Rough figures, taken from calculations and perturbed at random

Compound, Space group, System, Theory, Remark, Result
"Hf0.5Zr0.5O2 in hafnia's polar orthorhombic form, with Hf and Zr in alternate (001) planes", -, single Si atom replacing Hf directly beside Si on the Hf sublattice, approximate HSE06, -, reaction energy gain for Si_Hf(0) + Si_Hf(0) → Si_Hf–Si_Hf(0) 0.99 eV
CuAu-I ordered InGaAs2, -, "Te at a site normally held by As directly beside one S atom in place of a host As atom, an ordered alloy", approximate HSE06, -, binding energy (positive if they attract) (Fermi level at the conduction band's bottom) -0.61 eV
monoclinic ZrO2, P21/c, Cl_O-V_O pair, approximate HSE06, -, binding energy at E_F = mid-gap 0.32 eV
diamond (C), -, sulfur on the carbon site beside beryllium in place of one carbon atom, approximate HSE06, -, binding energy when E_F lies at the conduction band's bottom 1.79 eV
diamond cubic Si, Fd-3m, substitutional phosphorus on the silicon sublattice beside phosphorus on the silicon site, approximate HSE06, -, binding energy (positive if they attract) (P_Si(+1) + P_Si(+1) → P_Si–P_Si(+2)) -0.6 eV
4H-SiC, -, F-on-C substitution immediately neighbouring an empty Si lattice site, approximate HSE06, v_Si can rearrange into a lower defect, neutral-state association energy 5.56 eV
"crystalline InGaZnO4, with Ga and Zn ordered in rows", -, Si atom occupying a Ga site beside Mg replacing a Zn atom, approximate HSE06, -, complex binding energy with E_F at mid-gap -0.08 eV
HfO2, -, "interstitial S in charge state +2, polar orthorhombic", approximate r2SCAN, -, activation energy for migration (along [0 0 1]) 1.28 eV
HfSiO4, I41/amd, P_Si substitutional defect in the first coordination shell of a single Ti atom replacing Hf, approximate HSE06, -, -1/-2 thermodynamic level (from VBM) 5.94 eV
WS2, -, "+2 state of interstitial Mn atoms, bulk 2H, unpaired electrons: 5", approximate HSE06, -, long-range migration barrier (within the (0 0 1) plane) 1.16 eV
alpha-quartz SiO2, P3221, P substituting for Si next to As substituting for Si, approximate HSE06, the host may rearrange around As_Si–P_Si(0), binding energy (positive if they attract) (As_Si(-1) + P_Si(+1) → As_Si–P_Si(0)) 2.16 eV
"SiGe, ordered as zinc blende (the real alloy is random)", -, V_Si-O_i pair, approximate HSE06, v_Si–O_i(-2) can rearrange into a lower defect, stabilization energy of the pair in v_Si(-2) + O_i(0) → v_Si–O_i(-2) 1.24 eV
h-BN, -, nearest-neighbor pair of a vacant nitrogen site and a boron atom occupying a nitrogen site, approximate HSE06, B_N–v_N(-1) has rearranged away from the named sites, binding energy (positive if they attract) (B_N(-1) + v_N(0) → B_N–v_N(-1)) 1.54 eV
wurtzite GaN, P63mc, nearest-neighbor pair of a V_N vacancy and an Al atom occupying a Ga site, approximate HSE06, -, binding energy when E_F lies at the conduction band's bottom -0.34 eV
corundum (Al2O3), -, substitutional Ti on the Al site with one H atom in an interstitial position as its nearest neighbour, approximate HSE06, -, binding energy (positive if they attract) (Ti_Al(0) + H_i(+1) → Ti_Al–H_i(+1)) 0.05 eV
LiTaO3, -, "Sb atom at an interstitial site with charge +3, rhombohedral", approximate r2SCAN, -, migration barrier (within the (0 0 1) plane) 4.38 eV
β-Si3N4, -, B_Si-C_Si pair, approximate HSE06, -, ε(0/-1) − E_V 1.24 eV
tetragonal SrTiO3, I4/mcm, H_i-H_i complex, approximate HSE06, "sensitive to the host's soft mode; the perfect host can distort, which the reference lacks", binding energy with the Fermi level at the conduction band's bottom -0.36 eV
zinc-blende InP, F-43m, Mg on In's site next to N on P's site, approximate HSE06, -, binding energy (positive if they attract) (Fermi level at the conduction band's bottom) 0.66 eV
monoclinic Ga2O3, -, Mg replacing a Ga atom paired with a S_O substitution, approximate HSE06, -, energy of the +1/-1 transition above the valence band top 1.86 eV
wurtzite AlN, P63mc, complex of a single B atom replacing Al and Zr occupying one Al site at nearest-neighbour separation, approximate HSE06, some electrons of B_Al–Zr_Al(-2) may be the host's own, -1/-2 thermodynamic level (from VBM) 5.5 eV
rutile SnO2, -, Sb on Sn's site next to Ta on Sn's site, approximate HSE06, -, binding energy for Sb_Sn(+1) + Ta_Sn(+1) → Sb_Sn–Ta_Sn(+2) -0.12 eV
molybdenite (MoS2), P63/mmc, tantalum on the molybdenum site next to a vacancy on the molybdenum site, approximate HSE06, -, equilibrium binding energy at mid-gap -0.11 eV
hexagonal La2O3, -, N substituting for O and the Sr_La substitutional defect side by side, approximate HSE06, -, binding energy (positive if they attract) (N_O(0) + Sr_La(-1) → N_O–Sr_La(-1)) -0.04 eV